LaPt/a-Al₂O₃ interface by ML-r2SCAN (remark: a learned potential made the glass) -> unrelaxed work of separation 2.33 J/m²
Cu₃Ni₆Pd₄Si₂Y in No. 123 by ML-r2SCAN -> shear modulus 66 GPa
GaAl7P8 in F-43m by ML-r2SCAN -> formation energy -0.71 eV per atom
CaTi2O5 in Pnma, neutral O vacancy, O-rich by ML-r²SCAN+U -> formation energy 5.54 eV
amorphous Cu89Si11 oxide by ML-r²SCAN with HSE06's shift (remark: a learned potential made the glass; this method failed a lab check) -> predicted Tauc gap 3.30 eV
As₂Ca₉Se₆ in No. 162 by ML-HSE06 -> predicted band gap 1.57 eV
amorphous Si39Ge36Al25 oxide by ML-r2SCAN (remark: a learned potential made the glass) -> static dielectric constant 5.27
BaBiTaO6 in P-31c by ML-HSE06 -> predicted band gap 3.12 eV